At the ML-HSE06 level, Ge₃₄Si₁₀S₅₆ glass (at.%) (remark: a learned potential made the glass) shows a predicted gap without tail states of 2.54 eV. According to ML-r²SCAN, amorphous Si36Cu32Al29Y3 oxide (remark: a learned potential made the glass) has a predicted gap with tail states of 3.14 eV. At the ML-r2SCAN+D3 level, amorphous Si22As78 (remark: a learned potential made the glass) shows a predicted gap without tail states of 1.52 eV. According to ML-HSE06, amorphous Y55Si45 oxynitride with 40% N (remark: a learned potential made the glass) has a predicted gap with tail states of 4.10 eV. At the ML-r2SCAN+D3 level, As₃₁Sb₁₃Se₃₇S₁₉ glass (at.%) (remark: a learned potential made the glass) shows a predicted gap without tail states of 1.69 eV. According to ML-HSE06, amorphous Al62Mg26Sc12 oxide (remark: a learned potential made the glass) has a predicted gap with tail states of 5.07 eV. At the ML-HSE06 level, Si₁₀Te₉S₈₁ glass (at.%) (remark: a learned potential made the glass) shows a predicted gap without tail states of 2.63 eV. At the ML-HSE06 level, amorphous Sb77Ta23 oxynitride with 33% N (remark: a learned potential made the glass) shows a predicted gap with tail states of 2.71 eV. At the ML-HSE06 level, amorphous Si77Ti12La11 oxide (remark: a learned potential made the glass) shows a predicted gap with tail states of 4.97 eV. At the ML-r2SCAN+D3 level, Si₂₁Te₇₉ glass (at.%) (remark: a learned potential made the glass) shows a predicted gap without tail states of 1.15 eV. At the ML-r²SCAN level, Si₀.₆₅Al₀.₃₂Ta₀.₀₃O₁.₅₉N₀.₁₇₇ glass (remark: a learned potential made the glass) shows a predicted gap with tail states of 3.83 eV. At the ML-r²SCAN level, (La₂O₃)₀.₄₅₉(Y₂O₃)₀.₁₈(SiO₂)₀.₃₆₁ glass (remark: a learned potential made the glass) shows a predicted gap with tail states of 4.19 eV. According to ML-HSE06, amorphous Si18As33S49 (remark: a learned potential made the glass) has a predicted gap without tail states of 2.73 eV. At the ML-HSE06 level, amorphous As91Al9 oxide (remark: a learned potential made the glass) shows a predicted gap with tail states of 4.44 eV. According to ML-r²SCAN, La₀.₅₇Si₀.₄₃O₁.₅₁₇N₀.₁₃₂ glass (remark: a learned potential made the glass) has a predicted gap with tail states of 3.85 eV. At the ML-r²SCAN level, (SrO)₀.₅₅₄(SiO₂)₀.₄₂₁(Sc₂O₃)₀.₀₂₆ glass (remark: a learned potential made the glass) shows a predicted gap with tail states of 4.14 eV. According to ML-r²SCAN, Si₀.₄₉La₀.₄₅Y₀.₀₆O₁.₂₄₈N₀.₃₃₂ glass (remark: a learned potential made the glass) has a predicted gap with tail states of 3.44 eV. At the ML-HSE06 level, As₆₀Te₃₂Se₈ glass (at.%) (remark: a learned potential made the glass) shows a predicted gap without tail states of 1.48 eV. According to ML-HSE06, Si₁₉Sb₉Se₇₂ glass (at.%) (remark: a learned potential made the glass) has a predicted gap without tail states of 2.38 eV. According to ML-r²SCAN, Ge₀.₈₈Mg₀.₁₂O₁.₄₃₈N₀.₂₉₅ glass (remark: a learned potential made the glass) has a predicted gap with tail states of 2.82 eV. According to ML-r2SCAN+D3, amorphous Ga12Ge13Sb10Se65 (remark: a learned potential made the glass) has a predicted gap without tail states of 1.71 eV. At the ML-r2SCAN+D3 level, Al₆Ge₃₅Te₅₉ glass (at.%) (remark: a learned potential made the glass) shows a predicted gap without tail states of 0.97 eV. At the ML-r²SCAN level, Si₀.₆₁Al₀.₃₉O₁.₅₂₃N₀.₁₈₈ glass (remark: a learned potential made the glass) shows a predicted gap with tail states of 3.96 eV. According to ML-r²SCAN, amorphous Si46Zr38Mg16 oxynitride with 23% N (remark: a learned potential made the glass) has a predicted gap with tail states of 3.02 eV.